Predictions of a model fitted to DFT (not calculations)

Calculations on the Zn<sub>x</sub>Cd<sub>1−x</sub>Te (x = 0.9375)/Hg<sub>0.1875</sub>Zn<sub>0.8125</sub>Se<sub>0.25</sub>Te<sub>0.75</sub> heterojunction grown on AlP<sub>0.25</sub>Sb<sub>0.75</sub>(110) with ML-HSE06 + SOC (remark: this method failed a lab check) yield a CBO (Hg<sub>0.1875</sub>Zn<sub>0.8125</sub>Se<sub>0.25</sub>Te<sub>0.75</sub> − Zn<sub>0.9375</sub>Cd<sub>0.0625</sub>Te) of -0.67 eV. Calculations on Cd0.25Mg0.75S0.625Se0.375/In0.25Ga0.75As0.6875P0.3125 on InP(110) with ML-HSE06 + SOC (remark: this method failed a lab check) yield a CBO (In<sub>0.25</sub>Ga<sub>0.75</sub>As<sub>0.6875</sub>P<sub>0.3125</sub> − Cd<sub>0.25</sub>Mg<sub>0.75</sub>S<sub>0.625</sub>Se<sub>0.375</sub>) of -0.62 eV. With ML-HSE06 + SOC, we obtain for the In<sub>x</sub>Al<sub>1−x</sub>P (x = 0.875)/Al<sub>0.4375</sub>Ga<sub>0.5625</sub>As<sub>0.75</sub>P<sub>0.25</sub> heterojunction grown on In<sub>0.5</sub>Al<sub>0.5</sub>As(001) (remark: this method failed a lab check) a CBO (Al<sub>0.4375</sub>Ga<sub>0.5625</sub>As<sub>0.75</sub>P<sub>0.25</sub> − In<sub>0.875</sub>Al<sub>0.125</sub>P) of 0.16 eV. With ML-HSE06 + SOC, we obtain for the In<sub>0.0625</sub>Al<sub>0.625</sub>Ga<sub>0.3125</sub>N/Mg<sub>0.0625</sub>Cd<sub>0.25</sub>Zn<sub>0.6875</sub>O heterojunction grown on GaN(10−10) (remark: this method failed a lab check) a CBO (Mg<sub>0.0625</sub>Cd<sub>0.25</sub>Zn<sub>0.6875</sub>O − In<sub>0.0625</sub>Al<sub>0.625</sub>Ga<sub>0.3125</sub>N) of -1.21 eV.